Estimates, from a fitted model

Columns: ML-estimated electron effective mass [m0]; ML-estimated Debye temperature Θ_D [K]; ML-estimated volume per atom [Å³]
In4Te3S3 (No. 26) is 0.257 170 30.4
GeC is 0.376 740 11.92
Al3FeAsP3 is 0.71 450 18.02
Cd1.15Sc1.632Lu0.068Sn0.15O4 is 0.445 450 12.78
Mg0.63Zn3.37Se4 is 0.153 270 23.2
AgSe (silver selenide) is 0.287 150 22.7
LiHoS2 is 0.52 310 20.5
YbAuNi2O5 (ytterbium gold nickel oxide) is 9.9 340 11.16
CoSb2.99Te0.01 is 0.52 310 23.3
Cl2CuH6O3 is 26.4 320 11.01
InTeCl (No. 186) is 0.53 150 31.7
K3YCl6 (potassium yttrium chloride) is 3.35 210 30.9
C2I3 (No. 14) is 0.96 120 30.5
Cd1.45In0.935Nd0.165Sn0.45O4 is 0.223 360 13.03
HgYb2Te4 (mercury ytterbium telluride) is 0.62 140 32.6
CsCeTe2 (cesium cerium telluride) (No. 166) is 7.9 140 42.3
Ag0.97Na0.03Cl is 0.358 160 21.6
KCdAs (potassium cadmium arsenide) is 0.071 220 27.7
Cd1.11Sr0.04In1.7Sn0.15O4 is 0.221 360 13.23
YbZn3InO6 (ytterbium zinc indium oxide) is 2.06 390 12.54
Ba3Pr2ReRu3O14 is 4.62 350 14.10
TbSBr is 0.93 200 28.3
CsYBr4 (cesium yttrium bromide) is 1.73 130 37.5
Na2TiV2Si4O16 is 12.5 530 12.77